Estimates, from a fitted model

# ML-estimated bulk modulus [GPa]; ML-estimated thermal conductivity [W/(m K)]; ML-estimated formation enthalpy [eV/atom]
Gd2S1.8Se1.2 (C2/m) is 66 1.92 -2.3
Li(NSb3)4 is 48.5 2.39 0.08
La2TeF4 is 73 2.59 -3.8
BaSb3AsO9 is 55 1.86 -1.8
ZrSnO3 is 27.1 6.2 -2.8
Ca6MgFe3Sb5O24 is 158 3.36 -2.4
H3GaN2 is 35.2 10.0 -0.36
Rb3Ti0.05V4.95O14 is 48.4 1.64 -2.4
GaAgPt2S4 is 89 2.22 -0.51
Cu2Os2O7 is 182 6.2 -1.0
NiPPt is 204 10.8 -0.52
In0.7Si0.3F3.5 is 34.2 1.93 -2.9
BiGeSr3 is 35.0 0.78 -0.8
LuCo4 is 139 18.2 -0.21
TiGeO4 is 215 4.97 -2.6
RbCSe3 is 12.7 1.00 -0.37
TiV2O7 is 58 3.94 -2.6
Tb3CrSi2Se6S4 is 54 1.04 -1.4
Tb2CPb4N6 is 65 1.77 -0.47
K4SnO3 is 26.8 1.62 -1.5
Ti2AlRu is 161 24.0 -0.57
Hf2.7Gd0.3Ge0.9 is 120 10.6 -0.56
Pr2Zr2S7 is 80 1.05 -2.1
Ni3Ru is 219 63 0.05